Estimated by a model fitted to DFT

According to ML-r²SCAN+rVV10, the TiSi(110)–Zn(0001) interface (remark: this method has passed no lab check, and failed one on pairs that react) has a work of separation of 1.9 J/m².

According to ML-r²SCAN+rVV10, pyrite-type PdSb₂(110)/face-centered cubic Pd(110) has a work of separation of 3.3 J/m².